Surrogate-model predictions

Within estimated HSE, a Sr dopant on a La site next to a Zn dopant on a La site in rhombohedral AlLaO3 [R-3c] is found to have a binding energy (positive if they attract) (between neutral defects) of 0.57 eV.

A Ta dopant on a Hf site next to a Ti dopant on a Hf site in ordered Hf0.5Zr0.5O2 [Pc] (ordered alloy) was studied in ML-predicted HSE, where its binding energy (positive if they attract) (Ta_Hf(0) + Ti_Hf(-1) → Ta_Hf–Ti_Hf(-1)) equals 0.14 eV.

Within surrogate r²SCAN, As migration by the interstitial mechanism in ZnS [F-43m] (zinc-blende, charge +1) is found to have a migration barrier of 0.8 eV.

A vacancy on the Ga sublattice next to the O self-interstitial in monoclinic Ga2O3 was studied in ML-HSE (remark: shallow levels aren't counted), where its transition level above valence band (-2/-3) equals 2.91 eV.

Ge on Ga's site next to interstitial Mn in wurtzite GaN [P63mc] was studied in ML-predicted HSE, where its binding energy (positive if they attract) (Ge_Ga(+1) + Mn_i(+1) → Ge_Ga–Mn_i(+2)) equals -0.45 eV.

Within surrogate HSE, a Cr interstitial defect next to a Na interstitial defect in Si-I is found to have a binding energy (positive if they attract) (Cr_i(0) + Na_i(+1) → Cr_i–Na_i(+1)) of 0.3 eV.

A K interstitial defect next to a Na interstitial defect in low quartz (SiO2) was studied in ML-estimated HSE (remark: shallow levels aren't counted), where its transition level above valence band (+2/0) equals 5.13 eV.

Within ML-HSE, an Ag dopant on a Cd site next to a C dopant on a Cd site in zinc-blende CdTe [F-43m] is found to have a binding energy (positive if they attract) (Fermi level at the valence band's top) of 0.53 eV.

Within ML-predicted HSE, a La dopant on a Hf site next to a W dopant on a Hf site in hafnon (HfSiO4) is found to have a binding energy (positive if they attract) (La_Hf(-1) + W_Hf(-4) → La_Hf–W_Hf(-5)) of -0.97 eV.

As interstitial migration in zinc-blende ZnSe (q=0) was studied in ML-estimated r²SCAN, where its migration barrier equals 0.52 eV.

In migration by the interstitial mechanism in SiC [P63mc] (4H, charge +3) was studied in ML-r²SCAN, where its migration barrier equals 2.28 eV.

A B dopant on a Si site next to a La dopant on a Si site in zinc-blende Si0.5Ge0.5 [F-43m] (ordered alloy) was studied in ML-HSE (remark: shallow levels aren't counted), where its transition level above valence band (-1/-2) equals 0.81 eV.

A Se dopant on an As site next to a Ni interstitial defect in zinc-blende GaAs [F-43m] was studied in ML-predicted HSE, where its binding energy (positive if they attract) (Se_As(+1) + Ni_i(0) → Se_As–Ni_i(+1)) equals 0.04 eV.

Cl on N's site next to Ga on Si's site in Si2N2O [Cmc21] was studied in ML-estimated HSE, where its binding energy (positive if they attract) (Fermi level at the valence band's top) equals 1.4 eV.

Hf on Sc's site next to interstitial N in cubic Sc2O3 [Ia-3] was studied in ML-HSE, where its binding energy (positive if they attract) (between neutral defects) equals 3.19 eV.

A Ga dopant on a Sn site next to a Si dopant on a Sn site in alpha-SnO was studied in ML-HSE (remark: shallow levels aren't counted), where its transition level above valence band (+1/0) equals 0.2 eV.